Estimates for ideal, clean interfaces

## titanium aluminide (101)/vanadium disilicide (0001) interface
surrogate r2SCAN+rVV10 results
remark: this method has passed no lab check, and failed one on pairs that react
work of separation: 3.7 J/m²

## tantalum(110)/cobalt disilicide (111) interface
surrogate r2SCAN+rVV10 results
remark: this method has passed no lab check, and failed one on pairs that react
work of separation: 4.4 J/m²

## copper diselenide (010) [Pnnm] on KLaO2(0001) [R-3m]
surrogate r2SCAN+rVV10 results
remark: this method failed a lab check: work of separation
work of separation: 0.3 J/m²

## zirconia(111) [Fm-3m] on InSiTe3(0001) [P-31m]
surrogate r2SCAN+rVV10 results
work of separation: 0.3 J/m²

## pentatantalum trisilicide (110) [I4/mcm] on disilicon dinitride oxide (110) [Cmc2_1]
surrogate r2SCAN+rVV10 results
remark: this method failed a lab check: work of separation
work of separation: 2.9 J/m²

## Pm-3m PrCd(110) on P42/mnm SnO2(110)
surrogate r2SCAN+rVV10 results
remark: this method failed a lab check: work of separation
work of separation: 2.6 J/m²

## chromium tetraboride (101) [Pnnm] on tin monoxide (001) [P4/nmm]
surrogate r2SCAN+rVV10 results
remark: this method failed a lab check: work of separation
work of separation: 1.6 J/m²

## boron nitride (110) [F-43m] on gadolinium tantalate (001) [P2/c]
surrogate r2SCAN+rVV10 results
work of separation: 1.6 J/m²

## platinum(111) [Fm-3m] on iridium monosilicide (010) [Pnma]
surrogate r2SCAN+rVV10 results
work of separation: 4 J/m²

## Bi3Se4(0001) [R-3m] on zirconium monosilicide (001) [Cmcm]
surrogate r2SCAN+rVV10 results
work of separation: 1.6 J/m²

## Zr2Ni(110) [I4/mcm] on silver(111) [Fm-3m]
surrogate r2SCAN+rVV10 results
work of separation: 2.7 J/m²

## iron rhodium (100) [Pm-3m] on cobalt(100) [Fm-3m]
surrogate r2SCAN+rVV10 results
work of separation: 5.3 J/m²

## dinickel silicide (101) [Pnma] on bismuth triiodide (01-12) [R-3]
surrogate r2SCAN+rVV10 results
remark: this method failed a lab check: work of separation
work of separation: 1.1 J/m²

## Fm-3m Ag(110) on Pm-3m CoGa(110)
surrogate r2SCAN+rVV10 results
work of separation: 2.5 J/m²

## titanium disilicide (010) [Fddd] on nickel(II) sulfide (02-21) [R3m]
surrogate r2SCAN+rVV10 results
work of separation: 2.4 J/m²

## TbZn(100) [Pm-3m] on germanium(110) [Fd-3m]
surrogate r2SCAN+rVV10 results
remark: this method failed a lab check: work of separation
work of separation: 2.6 J/m²